Neural-network predictions (not first-principles results):

According to ML-r2SCAN+rVV10 with HSE06 band edges, a film of TiSi$_{2}$ (111) [Fddd] on Cu$_{2}$HgGeS$_{4}$ (110) (remark: this method failed a lab check) has an electron barrier height of 0.28 eV. According to ML-r2SCAN with HSE06's shift, non-crystalline Hf$_{0.56}$Al$_{0.44}$O$_{0.712}$N$_{0.712}$ (remark: a learned potential made the glass; this method failed a lab check) has a predicted Tauc gap energy E$_{T}$ of 3.58 eV. At the ML-r2SCAN with HSE06 band edges level, Co on ZnO(0001) (remark: this method failed a lab check) shows an electron barrier height of 0.52 eV. At the ML-HSE06 level, Cl on O's site in Bi2(SO3)3 (space group P21/c) (remark: further charges may be stable) shows a trap level E$_{t}$ − E$_{v}$ (0/-) of 3.16 eV. At the ML-r2SCAN with HSE06 band edges level, β-Ga$_{2}$O$_{3}$ (001) with a Mo$_{2}$C overlayer (remark: this method failed a lab check) shows an electron barrier height of 0.45 eV. At the ML-r2SCAN with hybrid band edges level, the a-AlScO$_{3}$/Si interface (remark: a learned potential made the glass; this method failed a lab check) shows a conduction band step from Si to AlScO$_{3}$ of 1.68 eV. At the ML-r2SCAN level, the P–Se exchange defect in Ga$_{5}$P$_{3}$Se$_{3}$ (space group Pmm2) (charge: 0) shows a swap energy ΔE$_{swap}$ for two nearby atoms of 0.70 eV. At the ML-r2SCAN+rVV10 level, non-crystalline Hf$_{0.54}$Al$_{0.29}$Zr$_{0.17}$O$_{1.304}$N$_{0.368}$ (remark: a learned potential made the glass) shows a density of 7.51 g/cm3.